Rough figures, taken from calculations and perturbed at random.

Within approximate HSE06 + spin-orbit coupling, the Ev(GaSb) - Ev(InAs₀.₅₆₂₅Sb₀.₄₃₇₅) for GaSb/InAsSb (43.75% Sb) (substrate: InAs(110)) comes to 0.1 eV.
Within approximate HSE06 + spin-orbit coupling, the Ev(Si) - Ev(Si₀.₅Ge₀.₅) for Si/SiGe (50% Ge) (substrate: Si(001)) comes to about -0.46 eV.
The entry for InGaAs (6.25% In)/InAlAs (37.5% In) (substrate: GaAs(001)) records the approximate HSE06 + spin-orbit coupling Ev(In₀.₀₆₂₅Ga₀.₉₃₇₅As) - Ev(In₀.₃₇₅Al₀.₆₂₅As) as 0.24 eV.
Approximate HSE06 + spin-orbit coupling | AlGaAs (93.75% Al)/Ge (substrate: Ge(110)) | Ev(Al₀.₉₃₇₅Ga₀.₀₆₂₅As) - Ev(Ge) | -1.3 eV
The approximate HSE06 + spin-orbit coupling prediction for the Ev(In₀.₄₃₇₅Al₀.₄₃₇₅Ga₀.₁₂₅P₀.₆₂₅Sb₀.₃₇₅) - Ev(In₀.₁₂₅Al₀.₈₇₅P₀.₅₆₂₅Sb₀.₄₃₇₅) of In₀.₄₃₇₅Al₀.₄₃₇₅Ga₀.₁₂₅P₀.₆₂₅Sb₀.₃₇₅/In₀.₁₂₅Al₀.₈₇₅P₀.₅₆₂₅Sb₀.₄₃₇₅ (substrate: InP(001)) is 0.12 eV.
What does approximate HSE06 + spin-orbit coupling give for the Ev(In₀.₀₆₂₅Al₀.₉₃₇₅As₀.₅₆₂₅P₀.₄₃₇₅) - Ev(GaAs₀.₄₃₇₅P₀.₅₆₂₅) of In₀.₀₆₂₅Al₀.₉₃₇₅As₀.₅₆₂₅P₀.₄₃₇₅/GaAsP (56.25% P) (substrate: GaAs₀.₅P₀.₅(001))? -0.33 eV.
The table lists the approximate dielectric-dependent hybrid + spin-orbit coupling Ev(Sr₀.₅Pb₀.₅ZrO₃) - Ev(Sr₀.₅Pb₀.₅Zr₀.₅Ti₀.₅O₃) for Sr₀.₅Pb₀.₅ZrO₃/Sr₀.₅Pb₀.₅Zr₀.₅Ti₀.₅O₃ (substrate: BaSnO₃(001)) as about -0.05 eV.
Q: What is the approximate HSE06 + spin-orbit coupling Ev(GaAs₀.₁₂₅Sb₀.₈₇₅) - Ev(In₀.₈₇₅Ga₀.₁₂₅As₀.₅₆₂₅Sb₀.₄₃₇₅) for GaAsSb (87.5% Sb)/In₀.₈₇₅Ga₀.₁₂₅As₀.₅₆₂₅Sb₀.₄₃₇₅ (substrate: GaSb(001))? A: about 0.30 eV.
Next is K₀.₅Na₀.₅NbO₃/BiAl₀.₅Ga₀.₅O₃ (substrate: BiAl₀.₅Ga₀.₅O₃(001)), where approximate dielectric-dependent hybrid + spin-orbit coupling puts the Ev(K₀.₅Na₀.₅NbO₃) - Ev(BiAl₀.₅Ga₀.₅O₃) at -0.74 eV.
The approximate HSE06 + spin-orbit coupling data give the Ev(In₀.₈₁₂₅Ga₀.₁₈₇₅As₀.₁₈₇₅P₀.₈₁₂₅) - Ev(InAs₀.₃₁₂₅P₀.₆₈₇₅) for In₀.₈₁₂₅Ga₀.₁₈₇₅As₀.₁₈₇₅P₀.₈₁₂₅/InAsP (68.75% P) (substrate: InP(001)) as -0.1 eV.
[approximate HSE06 + spin-orbit coupling] The Ev(GaSb) - Ev(In₀.₀₆₂₅Al₀.₈₁₂₅Ga₀.₁₂₅Sb) for GaSb/In0.0625Al0.8125Ga0.125Sb on GaSb(001) is 0.34 eV.
With exchange and correlation described by approximate dielectric-dependent hybrid + spin-orbit coupling, the Ev(SrZrO₃) - Ev(PbZrO₃) for SrZrO₃/PbZrO₃ (substrate: PbZrO₃(001)) is about -1.1 eV.
In approximate dielectric-dependent hybrid + spin-orbit coupling, the Ev(Sr₀.₅Pb₀.₅TiO₃) - Ev(NaNbO₃) associated with Sr₀.₅Pb₀.₅TiO₃/NaNbO₃ (substrate: KTa₀.₅Nb₀.₅O₃(001)) is about 1.09 eV.
The predicted Ev(β-Al₀.₂₅Ga₁.₇₅O₃) - Ev(β-AlIn₀.₂₅Ga₀.₇₅O₃) for β-Al0.25Ga1.75O3/β-AlIn0.25Ga0.75O3 on β-AlIn0.25Ga0.75O3(−201) (remark: this method failed a lab check: barrier for holes), using approximate dielectric-dependent hybrid + spin-orbit coupling, is 0.05 eV.
For β-(Al₀.₂₅Ga₀.₇₅)₂O₃/β-Al₀.₂₅In₀.₂₅Ga₁.₅O₃ (substrate: β-Ga₂O₃(001)) (remark: this method failed a lab check: barrier for holes), the approximate dielectric-dependent hybrid + spin-orbit coupling Ev(β-Al₀.₅Ga₁.₅O₃) - Ev(β-Al₀.₂₅In₀.₂₅Ga₁.₅O₃) is about -0.19 eV.
